Neural-network predictions for known or invented materials

ML-r2SCAN+U predicts that La2NpUO8 [C2/m] has an energy distance to the next-lowest conduction band with the same spin orientation of 0.14 eV.

ML-r2SCAN+U gives Rb3CoO3 [P6_3/m] an energy distance to the next-lowest conduction band with the same spin orientation of 0.02 eV.

ML-r2SCAN+rVV10 predicts that C8H8Cl2CoN2Se2 [C2/c] has an energy distance to the next-lowest conduction band with the same spin orientation of 0.00 eV.

ML-r2SCAN+U predicts that Cs2NiAtO6 [P-1] has an energy distance to the next-lowest conduction band with the same spin orientation of 0.70 eV.

ML-r2SCAN gives Sm6OsO12 [R-3] an energy distance to the next-lowest conduction band with the same spin orientation of 1.01 eV.

ML-r2SCAN gives Sc2Ru4SeS10 [P2_1] an energy distance to the next-lowest conduction band with the same spin orientation of 0.06 eV.

ML-r2SCAN gives SnCrPaO6 [P312] an energy distance to the next-lowest conduction band with the same spin orientation of 0.04 eV.

ML-r2SCAN+rVV10 predicts that C12H10CoN2O6 [C2/c] has an energy distance to the next-lowest conduction band with the same spin orientation of 0.01 eV.